# Approximate values from a learned model for real and hypothetical materials (not first-principles results)

We ran ML-r2SCAN on orthorhombic MgIrPd in No. 62 and found that its modulus of elasticity is 172 GPa.